Learned estimates of DFT results for known or invented materials (not simulated directly):

ML-r2SCAN on a learned potential's paths predicts that Vac_K migration in K2Mg2NpO8Pb [P21] (ion charge: 2, path: the easiest) has an E_m of 1.08 eV. ML-r2SCAN on a learned potential's paths predicts that Sc migration by the vacancy mechanism in ScGa3N4 [Cm] (charge: 3, path: the easiest) has an E_m of 1.20 eV. ML-HSE06 on a learned potential's paths gives Se migration by the vacancy mechanism in SnSe [Pnma] (charge: -2, path: the easiest) an E_m of 0.64 eV. ML-r2SCAN on a learned potential's paths predicts that Vac_Ti migration in MgRu2Ti3 [P4/mmm] (path: the easiest) has an E_m of 1.40 eV. ML-r2SCAN on a learned potential's paths predicts that Vac_Ca migration in Ca5Rh2 [C2/c] (path: the easiest) has an E_m of 0.43 eV. ML-r2SCAN on a learned potential's paths predicts that Ba migration by the interstitial mechanism in BaNiPdGa [R3m] (path: the easiest) has an E_m of 0.46 eV. ML-HSE06 on a learned potential's paths gives interstitial tin diffusion in Ge2O6Sn [C2/c] (ion charge: 2, path: the easiest) an E_m of 1.22 eV. ML-r2SCAN+rVV10 on a learned potential's paths predicts that Va_V migration in Ni3P3V [C2/m] (path: the easiest) has an E_m of 2.44 eV. ML-r2SCAN on a learned potential's paths predicts that Vac_O migration in BaO10PuTe3 [C2/m] (ion charge: -2, path: the easiest) has an E_m of 0.64 eV. ML-r2SCAN on a learned potential's paths gives Ho migration by the vacancy mechanism in HoPdZn [P-62m] (path: the easiest) an E_m of 1.36 eV. ML-r2SCAN on a learned potential's paths predicts that interstitial nickel diffusion in Al6Ni6Sc [Immm] (path: the easiest) has an E_m of 0.62 eV. ML-r2SCAN on a learned potential's paths gives Vac_W migration in NbW7 [Im-3m] (path: the easiest) an E_m of 2.33 eV. ML-r2SCAN on a learned potential's paths gives Ba migration by the vacancy mechanism in Ba2La2O5 [P21/c] (charge: 2, path: the easiest) an E_m of 1.07 eV. ML-r2SCAN on a learned potential's paths gives O migration by the vacancy mechanism in HfTi3O8 [P-1] (charge: -2, path: the easiest) an E_m of 0.76 eV. ML-r2SCAN+rVV10 on a learned potential's paths predicts that interstitial cerium diffusion in cerium metal [Fm-3m] (path: the easiest) has an E_m of 0.04 eV. ML-r2SCAN on a learned potential's paths predicts that Vac_Ti migration in BiCo2Ti8 [C2/m] (path: the easiest) has an E_m of 0.58 eV.